Within ML-DFT-r2SCAN, Au3 Ga9 Hf3 Ru3 Zr2 (space group No. 123) is found to have an electronic density of states at the Fermi level N(EF) of 0.336 per eV per atom.

Within ML-DFT-r2SCAN, Cu1 Mn2 Zn9 (space group No. 123) is found to have an electronic density of states at the Fermi level N(EF) of 0.317 per eV per atom.

Within ML-DFT-r2SCAN, Ga2 Mg1 Pd2 Y1 (space group No. 164) is found to have an electronic density of states at the Fermi level N(EF) of 0.465 per eV per atom.

Within ML-DFT-r2SCAN, O4 Sc3 Zr1 (space group No. 65) is found to have an electronic density of states at the Fermi level N(EF) of 0.427 per eV per atom.

Within ML-DFT-r2SCAN, Ir3 Ni4 Zn1 (space group No. 12) is found to have an electronic density of states at the Fermi level N(EF) of 0.92 per eV per atom.

RuW (space group C2/m) was studied in ML-DFT-r2SCAN, where its electronic density of states at the Fermi level N(EF) equals 0.708 per eV per atom.

P2 S1 Si4 Sn1 (space group No. 187) was studied in ML-DFT-r2SCAN, where its electronic density of states at the Fermi level N(EF) equals 0.080 per eV per atom.

Within ML-r2SCAN+rVV10, CaTiSe2S (space group P4/mmm) is found to have an electronic density of states at the Fermi level N(EF) of 0.162 per eV per atom.

Bi1 Fe3 Rh3 S1 Se6 (space group No. 156) was studied in ML-DFT-r2SCAN, where its electronic density of states at the Fermi level N(EF) equals 0.385 per eV per atom.

Within ML-DFT-r2SCAN, Al5 Ga1 Sr6 (space group No. 65) is found to have an electronic density of states at the Fermi level N(EF) of 0.516 per eV per atom.

Bi2 Si1 Sn6 (space group No. 189) was studied in ML-DFT-r2SCAN, where its electronic density of states at the Fermi level N(EF) equals 0.456 per eV per atom.

ordered Mg₀.₁Zn₀.₂Hg₀.₇Te (space group No. 166) was studied in ML-r2SCAN+rVV10, where its electronic density of states at the Fermi level N(EF) equals 0.0235 per eV per atom.

LaCoZn2 (space group Cmcm) was studied in ML-DFT-r2SCAN, where its electronic density of states at the Fermi level N(EF) equals 0.456 per eV per atom.

Nb12InNiPd2 (space group P1) was studied in ML-DFT-r2SCAN, where its electronic density of states at the Fermi level N(EF) equals 1.01 per eV per atom.

Within ML-DFT-r2SCAN, Au1 Ba1 Zn1 (space group No. 14) is found to have an electronic density of states at the Fermi level N(EF) of 0.607 per eV per atom.

Within ML-DFT-r2SCAN, Bi1 Cr1 Ra4 (space group No. 15) is found to have an electronic density of states at the Fermi level N(EF) of 0.441 per eV per atom.

Within ML-DFT-r2SCAN, Cr2 Mg1 Pd9 (space group No. 123) is found to have an electronic density of states at the Fermi level N(EF) of 1.18 per eV per atom.

Within ML-DFT-r2SCAN, GdFeOSe2 (space group C2/m) is found to have an electronic density of states at the Fermi level N(EF) of 0.129 per eV per atom.

ordered Zr₀.₅Ti₀.₅In₀.₅Al₀.₅ (space group No. 99) was studied in ML-DFT-r2SCAN, where its electronic density of states at the Fermi level N(EF) equals 0.694 per eV per atom.

Within ML-DFT-r2SCAN, Al7 Ga4 Y3 (space group No. 12) is found to have an electronic density of states at the Fermi level N(EF) of 0.299 per eV per atom.

Within ML-DFT-r2SCAN, B12 Nb7 Sn2 Ta2 (space group No. 150) is found to have an electronic density of states at the Fermi level N(EF) of 0.277 per eV per atom.

Within ML-DFT-r2SCAN, ordered Hf₀.₂₅Ti₀.₇₅Pd₃ (space group No. 123) is found to have an electronic density of states at the Fermi level N(EF) of 0.282 per eV per atom.

Within ML-DFT-r2SCAN, In1 Pt9 Ru2 (space group No. 123) is found to have an electronic density of states at the Fermi level N(EF) of 0.96 per eV per atom.

Within ML-DFT-r2SCAN, YZrSi4Pt4 (space group Pmn21) is found to have an electronic density of states at the Fermi level N(EF) of 0.307 per eV per atom.